- Ca2Ac2TeCO2N2 in R3m: ML-r2SCAN incompressibility 67 GPa
- Li2In2GeSe6 in Cc: ML-r2SCAN+rVV10 isotopically pure average lattice thermal conductivity at 300 K (r2SCAN, BTE) 1.63 W m-1 K-1
- LiGaH8N4 in P21: ML-HSE06 high-frequency relative permittivity 2.52
- Sr2Gd2O5 in Cmce: ML-PBEsol elastic shear modulus 53 GPa
- ScCu/4H-SiC (0001) interface: ML-r2SCAN with HSE06 band edges (remark: this method failed a lab check) electron injection barrier 1.30 eV
- amorphous AlBOxNy (Al:B = 82:18, O:N = 56:44): ML-r2SCAN (remark: a learned potential made the glass) εs 8.6
- Hf2Pd in Fd-3m, (110) surface: ML-r2SCAN electron work function 3.73 eV
- CaY2ZrO6 in R3, fluorine at the oxygen position: ML-DD-RSH-CAM (remark: further charges may be stable) (0/-1) CTL above the VBM 7.01 eV